These calculated values have been blurred a little, so none is exact

B migration by the interstitial mechanism in CdTe (F-43m) (zinc-blende, charge +1) was studied in approximate r²SCAN, where its migration barrier for 3D diffusion equals 1.17 eV.